Rough figures, taken from calculations and perturbed at random.

Within the approximate r2SCAN meta-GGA approximation, the E_f^vac for the ruthenium–vacancy pair moving on the gold sublattice in fcc gold takes the value about 0.12 eV.
For La on Hf's site next to Y on Hf's site in HfZrO4 (Pc, an ordered alloy), the approximate r2SCAN meta-GGA ε(2-/0) − Ev is 0.92 eV.
In approximate r²SCAN+rVV10 with HSE06 band edges, the n-type Schottky barrier associated with the orthorhombic TiGe2(010)/matlockite-type BaHCl(001) interface (remark: this method failed a lab check: a barrier's change between two metals on one substrate) is about 1.97 eV.
Here the ΔEv (In0.5Al0.5P relative to In0.5Ga0.5P) for the interface of In0.5Al0.5P on In0.5Ga0.5P(001) is given by approximate r2SCAN meta-GGA as -0.22 eV.
Approximate HSE06 hybrid DFT segregation energy E_seg from the GaAs interior for P in place of As at the interface of Al0.5Ga0.5As on GaAs(001) (1.56×10¹⁴ per cm²): -0.04 eV.
Method: approximate r2SCAN meta-GGA; property: three-dimensional diffusion barrier (upper limit); structure: Co migration by the interstitial mechanism in TiO2 (P42/mnm, rutile, charge +3) (remark: 1 of the search's elastic bands or relaxations gave no result, which could hide a lower path; The test that the top is a first-order saddle didn't settle; At the highest saddle the closed shell isn't the lowest electronic state; If the spin changes on the way, to 2 unpaired electrons, the barrier in r2SCAN could be as low as 1.09 eV; If the spin changes on the way, to 2 unpaired electrons, the barrier in HSE06 could be as low as 0.88 eV; If the spin changes on the way, to 4 unpaired electrons, the barrier in r2SCAN in the smaller cell could be as low as 1.37 eV); value: about 2.83 eV.
For a system consisting of the As-for-Si substitution at plane 3, site 4 (4-fold coordinated by Si) in a-Ti0.50Si0.50-on-Si contact sample 14, the approximate r²SCAN (Ansatz, on VASP's structure, k points: 4) ΔSBH for electrons is about -0.10 eV.
Density functional theory with approximate r²SCAN+rVV10 with HSE06 band edges puts the ΔEv (film relative to the substrate) for tetragonal NiSi3P4(100) grown on cubic Sc2O3(100) at about 3.8 eV.
Turning to the hydrogen-zinc pair (H(i)–Zn(Ga)) in IGZO (P2/m, #10, ordered alloy phase), the approximate HSE06 hybrid DFT binding energy Eb (> 0 is attractive) for neutral pair from neutral constituents amounts to 3.4 eV.
The table lists the approximate PBE0 binding energy Eb (> 0 is attractive) for (Li(Zn)–V(Zn))′′′ from Li(Zn)′ + V(Zn)′′ for the vacancy-lithium pair (VZn–LiZn) in IGZO (P2/m, #10, ordered alloy phase) as -0.6 eV.
Approximate HSE06 hybrid DFT puts the binding energy Eb (> 0 is attractive) for neutral pair from neutral constituents for the silicon-nitrogen pair (SiLa–NO) in hexagonal lanthanum(III) oxide (P-3m1, #164) at 2.69 eV.
The approximate HSE06 hybrid DFT prediction for the Ec − ε(4-/3-) of the titanium-fluorine pair (TiHf–FO) in zircon-type hafnium orthosilicate (remark: some electrons of F_O–Ti_Hf(-4) may be the host's own) is about -0.5 eV.
For reference, the approximate r2SCAN meta-GGA E(d = 3.73 Å) − E(nearest pair) for q = +1 (lowest found) for the zirconium-fluorine pair (ZrHf–FO) in m-hafnium dioxide is about -0.11 eV.
